Surrogate-model predictions

Within estimated HSE06, Te at a site normally held by Ge paired with the Zn_Ge substitutional defect at nearest-neighbour distance in germanium is found to have a binding energy evaluated at the valence band's top of 1.45 eV.
An extra C atom between lattice sites as a nearest neighbour of Ge substituting for Al in wurtzite AlN in P63mc was studied in ML-estimated HSE06, where its charge-conserving binding energy for Ge_Al(+1) + C_i(-1) → Ge_Al–C_i(0) equals 1.03 eV.
Within ML-predicted HSE06, boron replacing a hafnium atom next to substitutional fluorine on the oxygen sublattice in monoclinic HfO2 in P21/c is found to have an energy released by the reaction B_Hf(-3) + F_O(+1) → B_Hf–F_O(-2) of 1.42 eV.
Within surrogate HSE06, the Sn-on-W substitution immediately neighbouring the Mn interstitial in bulk 2H-WS2 is found to have a neutral-state association energy of 3.24 eV.
A complex of Re on the Ga sublattice and Ga at an interstitial site at nearest-neighbour separation in wurtzite GaN was studied in ML-predicted HSE06, where its binding energy of the complex formed via Re_Ga(-1) + Ga_i(+1) → Re_Ga–Ga_i(0) equals 2.42 eV.
Within estimated HSE06, F on O's site next to interstitial Li in alpha-quartz SiO2 in P3221 is found to have a Fermi-level-dependent binding energy at the conduction band's bottom of -0.03 eV.
Interstitial Be next to interstitial Ga in InGaZnO4 in P2/m (an ordered alloy) was studied in ML-predicted HSE06, where its binding energy associated with Be_i(+2) + Ga_i(+3) → Be_i–Ga_i(+5) equals -1.61 eV.
Within surrogate HSE06 hybrid DFT, an In-on-W substitution complexed with vanadium in an interstitial position in 2H-tungsten diselenide in No. 194 is found to have a binding energy (positive if they attract) (In_W(-2) + vanadium_i(+2) → In_W–vanadium_i(0)) of 1.76 eV.
Magnesium on the aluminum site beside a Li_Al substitution in alpha-Al2O3 in R-3c was studied in ML-predicted HSE06, where its binding energy (attraction positive) for Li_Al(+1) + Mg_Al(-1) → Li_Al–Mg_Al(0) equals 0.76 eV.
Within ML-estimated HSE06, a complex of Sr substituting for La and an extra, interstitial Cr atom in hexagonal La2O3 is found to have a binding energy (positive if they attract) (Sr_La(-1) + Cr_i(-1) → Sr_La–Cr_i(-2)) of 0.1 eV.
The Ru_Si-O_i complex in 4H-SiC was studied in ML-predicted HSE06, where its charge-neutral pair binding energy equals 1.16 eV.
O on As's site next to interstitial Cr in zinc-blende GaAs was studied in surrogate HSE06, where its binding energy (positive if they attract) (O_As(-1) + Cr_i(+1) → O_As–Cr_i(0)) equals 1.15 eV.